| Compound | Functional | Remark | Unrelaxed work of separation [J/m²] |
|---|---|---|---|
| a-HfO₂ with a largely disordered Al₃Hf overlayer | ML-r2SCAN meta-GGA | a learned potential made the glass | 2.32 |
| TaY on amorphous ZrO2 | ML-r2SCAN meta-GGA | a learned potential made the glass | 4.16 |
| a-ZrO₂ with a Co₃Mn overlayer, with 4.5 O/nm² at the interface | ML-r2SCAN meta-GGA | a learned potential made the glass | 2.70 |
| crystalline Au3Ta on amorphous Al2O3 | ML-r2SCAN meta-GGA | a learned potential made the glass | 1.77 |
| a-HfO₂ with a CoFe overlayer | ML-r2SCAN meta-GGA | a learned potential made the glass | 2.19 |
| crystalline Pt3Ru on amorphous HfSiO4 with 4.5 O/nm² between them | ML-r2SCAN meta-GGA | a learned potential made the glass | 1.05 |
| a-HfO₂ with a Re₃Hf overlayer, with 4.5 O/nm² at the interface | ML-r2SCAN meta-GGA | a learned potential made the glass | 3.72 |
| a-ZrO₂ with a Ca₃Ti overlayer | ML-r2SCAN meta-GGA | a learned potential made the glass | 3.68 |
| a-HfSiO₄ with a BaCr overlayer | ML-r2SCAN meta-GGA | a learned potential made the glass | 2.32 |
| a-Al₂O₃ with an AgAl overlayer | ML-r2SCAN meta-GGA | a learned potential made the glass | 1.29 |
| a-HfO₂ with a Zn₃Au overlayer | ML-r2SCAN meta-GGA | a learned potential made the glass | 0.98 |
| a-HfSiO₄ with a Nb₃Sb overlayer, with 7 O/nm² at the interface | ML-r2SCAN meta-GGA | a learned potential made the glass | 1.48 |
| a-SiO₂ with a CuZr overlayer | ML-r2SCAN meta-GGA | a learned potential made the glass | 2.12 |
| a-ZrO₂ with a largely disordered IrLu overlayer | ML-r2SCAN meta-GGA | a learned potential made the glass | 4.79 |
| a-Al₂O₃ with a Re₃Ta overlayer | ML-r2SCAN meta-GGA | a learned potential made the glass | 2.71 |
| crystalline Sc3Hf on amorphous ZrO2 with 7 O/nm² between them | ML-r2SCAN meta-GGA | a learned potential made the glass | 3.92 |
| a-HfO₂ with a largely disordered HfSr overlayer | ML-r2SCAN meta-GGA | a learned potential made the glass | 3.42 |
| a-HfO₂ with a largely disordered Tl₃Zr overlayer | ML-r2SCAN meta-GGA | a learned potential made the glass | 1.44 |
| a-HfO₂ with a Sn₃Au overlayer | ML-r2SCAN meta-GGA | a learned potential made the glass | 0.48 |
| a-ZrO₂ with a CrPt overlayer, with 2 O/nm² at the interface | ML-r2SCAN meta-GGA | a learned potential made the glass | 3.02 |
| a-HfO₂ with a crystalline Hf₃WN₄ overlayer | ML-r2SCAN meta-GGA | a learned potential made the glass | 1.41 |
| a-SiO₂ with an IrSc overlayer | ML-r2SCAN meta-GGA | a learned potential made the glass | 2.39 |
| TiV on amorphous Al2O3 with 7 O/nm² between them | ML-r2SCAN meta-GGA | a learned potential made the glass | 2.23 |
| a-HfSiO₄ with a crystalline Re₃HfN₄ overlayer | ML-r2SCAN meta-GGA | a learned potential made the glass | 0.93 |
| a-HfO₂ with a Re₃Ru overlayer | ML-r2SCAN meta-GGA | a learned potential made the glass | 2.41 |
| a-HfO₂ with a crystalline BaMoN₂ overlayer, with 7 O/nm² at the interface | ML-r2SCAN meta-GGA | a learned potential made the glass | 3.19 |
| Mo3Sr on amorphous ZrO2 | ML-r2SCAN meta-GGA | a learned potential made the glass | 2.69 |
| a-HfO₂ with a largely disordered FeY overlayer | ML-r2SCAN meta-GGA | a learned potential made the glass | 3.86 |
| a-Al₂O₃ with a MoSi overlayer, with 4.5 O/nm² at the interface | ML-r2SCAN meta-GGA | a learned potential made the glass | 2.12 |
| a-Al₂O₃ with a NbZr overlayer | ML-r2SCAN meta-GGA | a learned potential made the glass | 3.42 |
| a-SiO₂ with a crystalline Ni₃W overlayer | ML-r2SCAN meta-GGA | a learned potential made the glass | 1.12 |
| Ag3Co on amorphous HfO2 with 7 O/nm² between them | ML-r2SCAN meta-GGA | a learned potential made the glass | 2.94 |